ML estimates for possibly hypothetical materials (not first-principles results).

Formula & Method & Remark & Density [g/cm³] \\
\hline
amorphous Mg53Ta47 oxide & ML-r2SCAN+rVV10 & a learned potential made the glass & 6.30 \\
amorphous Mg-Zr-Hf-O (cation ratio Mg:Zr:Hf = 51:39:10) & ML-r2SCAN+rVV10 & a learned potential made the glass & 5.01 \\
amorphous Ta-Nb-Hf-Ti-O (cation ratio Ta:Nb:Hf:Ti = 43:20:19:18) & ML-r2SCAN+rVV10 & a learned potential made the glass & 6.63 \\
amorphous Ge-doped Ga₂O₃ (24 cation % Ge) & ML-r2SCAN+rVV10 & a learned potential made the glass & 5.00 \\
amorphous Ge-Ga-Zn-O (cation ratio Ge:Ga:Zn = 46:37:17) & ML-r2SCAN+rVV10 & a learned potential made the glass & 4.74 \\
amorphous Ge-Ga-In-Zn-O (cation ratio Ge:Ga:In:Zn = 41:25:19:15) & ML-r2SCAN+rVV10 & a learned potential made the glass & 5.21 \\
amorphous Al₃₆.₁Si₄.₉O₄₉N₁₀ & ML-r2SCAN+rVV10 & a learned potential made the glass & 3.08 \\
amorphous Fe65Co17B12C6 & ML-DFT-r2SCAN & a learned potential made the glass & 7.58 \\
amorphous Sr47Hf37Y16 oxynitride with 7% N & ML-r2SCAN+rVV10 & a learned potential made the glass & 6.28 \\
amorphous Zn-Ti-Nb-O (cation ratio Zn:Ti:Nb = 50:29:21) & ML-r2SCAN+rVV10 & a learned potential made the glass & 4.90 \\
amorphous Si₃₃.₄Zr₄.₁O₃₇.₅N₂₅ & ML-r2SCAN+rVV10 & a learned potential made the glass & 2.96 \\
amorphous Mg-P-O (cation ratio Mg:P = 69:31) & ML-r2SCAN+rVV10 & a learned potential made the glass & 2.97 \\
amorphous (Hf₀.₇₅Si₀.₁₉Ti₀.₀₆)O₂ & ML-r2SCAN+rVV10 & a learned potential made the glass & 7.74 \\
amorphous As66Y19Na15 oxide & ML-r2SCAN+rVV10 & a learned potential made the glass & 4.28 \\
amorphous In37Zn31Ga19Sn13 oxide & ML-r2SCAN+rVV10 & a learned potential made the glass & 6.24 \\
amorphous Ga30Se50Ge20 & ML-r2SCAN+rVV10 & a learned potential made the glass & 4.85 \\
amorphous Zn86Si14 oxide & ML-r2SCAN+rVV10 & a learned potential made the glass & 4.98 \\
amorphous Zr/Al/B-doped SiO₂ (7 cation % Zr, 6 cation % Al and 5 cation % B) & ML-r2SCAN+rVV10 & a learned potential made the glass & 2.39 \\
amorphous hafnium-boron (16 at.% Hf and 84 at.% B) & ML-DFT-r2SCAN & a learned potential made the glass & 7.84 \\
nickel-barium glass (56 at.% Ni and 44 at.% Ba) & ML-DFT-r2SCAN & a learned potential made the glass & 5.56 \\
amorphous Ge-K-O (cation ratio Ge:K = 68:32) & ML-r2SCAN+rVV10 & a learned potential made the glass & 3.61 \\
amorphous Si80Al20 oxynitride with 72% N & ML-r2SCAN+rVV10 & a learned potential made the glass & 2.96 \\
amorphous silicon-selenium (17 at.% Si and 83 at.% Se) & ML-r2SCAN+rVV10 & a learned potential made the glass & 3.76 \\
amorphous Zn39Si36W25 oxide & ML-r2SCAN+rVV10 & a learned potential made the glass & 4.52 \\